Machine-learning estimates, not calculations

{"formula": "tetragonal K₂PdCl₄(111) with an orthorhombic TcP₃(100) overlayer", "xc": "ML-predicted r2SCAN+rVV10", "work of separation per unit area [J/m²]": 0.4}
{"formula": "I4/mmm Y2BiO2(103) on Fm-3m InTe(111)", "xc": "ML-predicted r2SCAN+rVV10", "work of separation per unit area [J/m²]": 0.77}
{"formula": "cubic RuSi(100) with a cubic HfRu(110) overlayer", "xc": "ML-predicted r2SCAN+rVV10", "remark": "this method failed a lab check: work of separation", "work of separation per unit area [J/m²]": 4.36}
{"formula": "I4/mmm MoSi2(001) on Im-3m W(111)", "xc": "ML-predicted r2SCAN+rVV10", "work of separation per unit area [J/m²]": 4.65}
{"formula": "tetragonal RuIn₃(101) with a cubic CsPbBr₃(110) overlayer", "xc": "ML-predicted r2SCAN+rVV10", "work of separation per unit area [J/m²]": 0.65}
{"formula": "P-62m Pd2Si(11-21) on F-43m InAs(110)", "xc": "ML-predicted r2SCAN+rVV10", "remark": "this method failed a lab check: work of separation", "work of separation per unit area [J/m²]": 1.32}
{"formula": "pyrite-type PtAs₂(110) with a tetragonal Mo₃B₂(201) overlayer", "xc": "ML-predicted r2SCAN+rVV10", "remark": "this method failed a lab check: work of separation", "work of separation per unit area [J/m²]": 3.09}
{"formula": "hexagonal La₁₀Si₈O₃(101̄0) with a hexagonal MoP(0001) overlayer", "xc": "ML-predicted r2SCAN+rVV10", "work of separation per unit area [J/m²]": 3.23}
{"formula": "hexagonal Zr(101̄1) with a monoclinic Ni₅Ge₃(110) overlayer", "xc": "ML-predicted r2SCAN+rVV10", "work of separation per unit area [J/m²]": 4.21}
{"formula": "orthorhombic perovskite BaPbO₃(121) with a rhombohedral RbTmS₂(101̄4) overlayer", "xc": "ML-predicted r2SCAN+rVV10", "work of separation per unit area [J/m²]": 0.89}
{"formula": "Sr(111) on top of MgWO₄(010)", "xc": "ML-predicted r2SCAN+rVV10", "remark": "this method failed a lab check: a work of adhesion's change between two substrates", "interface separation energy [J/m²]": 1.16}
{"formula": "Pd(111) on top of W₂C(101)", "xc": "ML-predicted r2SCAN+rVV10", "remark": "this method has passed no lab check, and failed one on pairs that react", "interface separation energy [J/m²]": 4.27}
{"formula": "orthorhombic IrGe(101) with a Mn5Si3-type Y₅Si₃(0001) overlayer", "xc": "ML-predicted r2SCAN+rVV10", "work of separation per unit area [J/m²]": 3.45}
{"formula": "rhombohedral Th₃N₄(0001) with a hexagonal La(0001) overlayer", "xc": "ML-predicted r2SCAN+rVV10", "remark": "this method failed a lab check: work of separation", "work of separation per unit area [J/m²]": 1.98}
{"formula": "cubic RbI(100) with an orthorhombic Ca₃VN₃(100) overlayer", "xc": "ML-predicted r2SCAN+rVV10", "work of separation per unit area [J/m²]": 0.34}
{"formula": "cubic RbF(100) with an orthorhombic RuSb₂(010) overlayer", "xc": "ML-predicted r2SCAN+rVV10", "work of separation per unit area [J/m²]": 0.23}